Machine-learning estimates, not calculations

With ML-HSE06, we obtain for the Cu_i-N_i pair in bixbyite In2O3 (remark: shallow levels aren't counted) a distance of the +2/+1 level below the conduction band of 1.19 eV. With estimated HSE06, we obtain for an extra K atom between lattice sites directly beside the N_O substitutional defect in α-Al2O3 (remark: shallow levels aren't counted) a charge transition level (+3/+2) below the conduction band minimum of 7.46 eV. With surrogate HSE06, we obtain for La substituting for Al and a single C interstitial on neighbouring sites in wurtzite AlN (remark: shallow levels aren't counted) a -1/-2 thermodynamic level below the CBM of 1.69 eV. With ML-HSE06, we obtain for the Si_Zn substitutional defect in the first coordination shell of the In-on-Zn substitution in zinc-blende ZnS in F-43m (remark: shallow levels aren't counted) a ε(+3/+1) measured down from the conduction band edge of 1.46 eV. With ML-predicted HSE06, we obtain for the S_As-Li_i pair in zinc-blende GaAs (remark: shallow levels aren't counted) a +2/0 level below the conduction band minimum of 0.21 eV. With ML-estimated HSE06, we obtain for the Au_Si-H_i pair in zinc-blende SiGe in F-43m (an ordered alloy) (remark: shallow levels aren't counted) a transition level below conduction band (0/-1) of 0.53 eV. With ML-predicted HSE06, we obtain for Al on Ga's site next to Si on O's site in InGaZnO4 in P2/m (an ordered alloy) (remark: shallow levels aren't counted) a 0/-1 thermodynamic level below the CBM of 0.44 eV. With ML-estimated HSE06, we obtain for the nearest-neighbour pair of substitutional Al on the C site and Pd occupying one Si site in 4H-SiC (remark: shallow levels aren't counted) an energy of the +2/+1 transition below the conduction band bottom of 2.93 eV.